Task: estimate the ML-r2SCAN result for the (001) surface of Co5Ga3 (space group Pnna).
Answer: surface energy per unit area 1.7 J m-2

Q: What does ML-r2SCAN give for Co2Al2Ge (space group P-3m1)?
A: The ρ(300 K) is 11 μΩ-cm.

Q: What does ML-r²SCAN+U+rVV10 and HSE06 give for orthorhombic Na₂TiCl₄ (space group Pbam)?
A: The high-frequency dielectric constant ε_∞ is 2.7.

Task: estimate the ML-r2SCAN result for Hf/Yb site exchange in rhombohedral Yb₂HfTa₂C₅ (space group R-3m) (charge: 0).
Answer: total energy change on exchanging the positions of two nearby atoms 0.5 eV

Task: estimate the ML-r²SCAN0 result for KSrScSi2O7 (space group P21/c) (remark: without LO-TO splitting).
Answer: maximum zone-center phonon frequency (no LO-TO splitting) 1099 cm⁻¹

Q: What does ML-HSE06 give for a Fᵢ center in monoclinic Na₃LuF₆ (space group P2₁/c) (remark: further charges may be stable)?
A: The (1+/0) CTL above the VBM is 0.6 eV.

Q: What does ML-r2SCAN give for H₅₁Y₄₉ glass (1.873 g/cc) (remark: a learned potential made the glass)?
A: The ε_s is 14.

Q: What does ML-r²SCAN+rVV10 give for the (1 0 2) surface plane of tetragonal BaPd₂Bi₂ (space group P4/nmm)?
A: The surface energy per unit area is 0.8 J m-2.